Estimates, from a fitted model

For each compound: ML-estimated volume per atom [Å³ per atom]; ML-estimated elastic modulus [GPa]; ML-estimated highest phonon frequency [cm-1]; ML-estimated linear thermal expansion coefficient [10⁻⁶/K]; ML-estimated thermal conductivity [W/(m K)]
K4Hf3S14 | 24 40.0 471 22.7 1.78
Zn2Rh | 14.5 138 240 13.2 47.8
CuNb3O6 (No. 160) | 11.7 175 770 8.5 2.74
ordered Ta0.5Nb0.5Be2 | 11.4 316 716 7.8 33.4
Nb3La2Cs6F27 | 18.7 28.3 656 23.6 0.71
MnH5C6BrN2O4 | 12.3 24.5 3203 20.1 2.14
Li3La2LuSi5 | 19.7 121 459 13.4 3.07
Hg11Ga4N4Cl16 | 26 26.7 737 27.0 0.56